ML estimates for possibly hypothetical materials (not calculations).

TiO₂(100) (P4₂/mnm) on a SiO₂(101̄0) (P3₂21) substrate was studied in ML-r2SCAN+rVV10 (remark: this method failed a lab check), where its work of separation equals 2.8 J m⁻².
Within ML-HSE06 with spin–orbit coupling, the interface of Cd₀.₁₈₇₅Mg₀.₈₁₂₅S with Hg₀.₀₆₂₅Mg₀.₉₃₇₅S₀.₆₂₅Se₀.₃₇₅, pseudomorphic on ZnSe(001) (remark: this method failed a lab check) is found to have a hole barrier from the first layer into the second layer of -0.4 eV.